Estimated by a model fitted to DFT

Within ML-hybrid DFT (HSE06), W on Hf's site next to interstitial Fe in HfO2 (Pca21) is found to have an association energy (positive means attraction) for W_Hf^{-2} + Fe_i^{0} ⇌ (W_Hf-Fe_i)^{-2} of 0.98 eV.

Within ML-estimated hybrid DFT (HSE06), As on Ge's site next to interstitial N in diamond-cubic Ge (Fd-3m) is found to have an association energy (positive means attraction) for As_Ge^{+1} + N_i^{-1} ⇌ (As_Ge-N_i)^{0} of 0.71 eV.

Within estimated hybrid DFT (HSE06), a defect pair of a Fe substitutional on Ga and a N substitutional on As in zinc-blende gallium arsenide is found to have an association energy (positive means attraction) for Fermi energy at mid-gap of 0.36 eV.

Within ML-estimated hybrid DFT (HSE06), Ag on Si's site next to Hf on Si's site in alpha-quartz SiO2 (P3221) is found to have an association energy (positive means attraction) for Ag_Si^{+1} + Hf_Si^{0} ⇌ (Ag_Si-Hf_Si)^{+1} of 0.71 eV.

Within ML-estimated hybrid DFT (HSE06), a defect pair of a Ti substitutional on Al and a Be interstitial defect in sapphire (aluminum oxide) is found to have an association energy (positive means attraction) for Ti_Al^{0} + Be_i^{0} ⇌ (Ti_Al-Be_i)^{0} of 1.21 eV.

Within estimated hybrid DFT (HSE06), B on Si's site next to S on C's site in 3C-SiC (F-43m) is found to have an association energy (positive means attraction) for neutral pair from neutral constituents of 3.93 eV.

A defect pair of As on a lattice site and F on a lattice site in diamond cubic silicon (Fd-3m) was studied in ML-hybrid DFT (HSE06), where its association energy (positive means attraction) for As_Si^{+1} + F_Si^{-1} ⇌ (As_Si-F_Si)^{0} equals 1.67 eV.

A defect pair of a Be interstitial defect and a Cr interstitial defect in wurtzite gallium nitride (P63mc) was studied in ML-estimated hybrid DFT (HSE06), where its association energy (positive means attraction) for Be_i^{+2} + Cr_i^{0} + 2 e⁻ ⇌ (Be_i-Cr_i)^{0} equals 1.03 eV.

Within ML-hybrid DFT (HSE06), a defect pair of a N vacancy and a Cr interstitial defect in wurtzite aluminum nitride (P63mc) is found to have an association energy (positive means attraction) for neutral pair from neutral constituents of 2.71 eV.

A defect pair of an Ag substitutional on Zn and a Cu substitutional on Zn in B4 zinc oxide was studied in ML-hybrid DFT (HSE06), where its association energy (positive means attraction) for Fermi energy at the conduction band edge equals 0.19 eV.

A defect pair of a Be substitutional on Zr and a Ta substitutional on Zr in monoclinic zirconium dioxide (P21/c) was studied in ML-estimated hybrid DFT (HSE06), where its association energy (positive means attraction) for neutral pair from neutral constituents equals 3.49 eV.

Within surrogate hybrid DFT (HSE06), a defect pair of a Sc substitutional on Zr and a Hf vacancy in monoclinic HZO (Pc) (ordered arrangement of the alloy atoms) is found to have an association energy (positive means attraction) for Sc_Zr^{-1} + V_Hf^{0} ⇌ (Sc_Zr-V_Hf)^{-1} of 0.34 eV.

A defect pair of a N substitutional on O and interstitial O in β-gallium(III) oxide (C2/m) was studied in ML-predicted hybrid DFT (HSE06), where its association energy (positive means attraction) for N_O^{+1} + O_i^{+1} ⇌ (N_O-O_i)^{+2} equals 1.64 eV.

A defect pair of a Ge substitutional on Ti and a Mo substitutional on Ti in rutile (titanium dioxide) was studied in ML-hybrid DFT (HSE06), where its association energy (positive means attraction) for Ge_Ti^{0} + Mo_Ti^{+1} ⇌ (Ge_Ti-Mo_Ti)^{+1} equals 0 eV.

Within ML-hybrid DFT (HSE06), B on C's site next to a vacancy of C in C (Fd-3m) is found to have an association energy (positive means attraction) for Fermi energy at the valence band edge of 3.79 eV.